Output of a DFT surrogate (not calculations).

Formula & Space group & Case & Functional & Workfunction [eV] \\
\hline
Zr4Nb6Ni10Sn3Au2 & Pm & (310) surface & ML-r2SCAN & 4.18 \\